# A fitted model's guesses for materials that may not exist (not first-principles results)

hexagonal intermetallic Sn3PtMg2In3 (P-62m)
functional: ML-DFT-r2SCAN
spectral reflectance R(λ) at 450 nm: 73.8 %

amorphous Al50Te33Mo17 oxide
functional: ML-r2SCAN+rVV10
remark: a learned potential made the glass
mean bond length: 1.853 angstrom

orthorhombic magnesium manganese platinum telluride Mg32MnPt16Te15 (Fmm2)
functional: ML-DFT-r2SCAN
absolute value of the spin polarization at EF: 9.0 %

triclinic C16H8F6O6Se2 (P-1)
functional: ML-r2SCAN+rVV10
electron DOS mass mde: 4.8 m₀